Machine-learning estimates, not calculations

According to estimated r2SCAN+rVV10, Pna2₁ MgGeN₂(100)/Fd-3m C(111) has an ideal work of separation of 3.53 J/m^2.

According to estimated r2SCAN+rVV10, P-3m1 HfTe₂(0001)/Im-3m W(100) has an ideal work of separation of 1.8 J/m^2.